Estimated by a model fitted to DFT

- I4/m Ba2CaWO6(110) on P42/mnm GeO2(100): estimated r2SCAN+rVV10 work of separation W_sep 0.87 J m-2
- rhombohedral MoS2(0001)/Ca2PI(10-14) interface: estimated r2SCAN+rVV10 work of separation W_sep 0.35 J m-2
- Hf(10-11)/ScAl3(110) interface: estimated r2SCAN+rVV10 work of separation W_sep 3.36 J m-2
- Pm-3m PrB6(111) on P6/mmm BaAg5(0001): estimated r2SCAN+rVV10 work of separation W_sep 1.62 J m-2
- AlB2(0001)/Ti(10-10) interface: estimated r2SCAN+rVV10 work of separation W_sep 5.94 J m-2
- NdMg2(100)/AuZn(110) interface: estimated r2SCAN+rVV10 work of separation W_sep 2.32 J m-2
- Pm-3m YPt3(110) on I4/mmm WSi2(110): estimated r2SCAN+rVV10 work of separation W_sep 4.6 J m-2
- Cmcm Pd3Te2(010) on P4/mmm NbIr(110): estimated r2SCAN+rVV10 work of separation W_sep 3.23 J m-2
- Cmcm HfGe2(010) on P4/mmm FePt(001): estimated r2SCAN+rVV10 work of separation W_sep 4.46 J m-2
- Au(001) in contact with YF3(001): estimated r2SCAN+rVV10 (remark: this method failed a lab check: a work of adhesion's change between two substrates) work of separation W_sep 0.56 J m-2
- Co2FeAl(110)/PtSb(10-10) interface: estimated r2SCAN+rVV10 work of separation W_sep 2.61 J m-2
- P63/mcm Sc5Si3(10-10) on I-4 Zr3Te(100): estimated r2SCAN+rVV10 work of separation W_sep 2.48 J m-2
- GdAlO3(100)/Si2N2O(110) interface: estimated r2SCAN+rVV10 work of separation W_sep 2.33 J m-2
- P4/mmm MnIr(110) on Fd-3m NdPt2(110): estimated r2SCAN+rVV10 work of separation W_sep 3.59 J m-2
- Ta2GaC(0001)/RuO2(101) interface: estimated r2SCAN+rVV10 work of separation W_sep 5.12 J m-2
- Cu3Al(001)/Nb3S4(11-20) interface: estimated r2SCAN+rVV10 work of separation W_sep 1.21 J m-2